orthorhombic MnGe7Sc8O32 in Fmm2, no. 42 by ML-r²SCAN+U -> energy of formation -2.59 eV per atom
orthorhombic In2Ir2RhMgY3 in Amm2, no. 38 by ML-r2SCAN -> energy of formation -0.78 eV per atom
Mg2Au4Zn3 in C2/m by ML-r2SCAN -> energy of formation -0.35 eV per atom
Ac8HfCu6AsP2 in Pmc21 by ML-r²SCAN+rVV10 -> energy of formation -0.60 eV per atom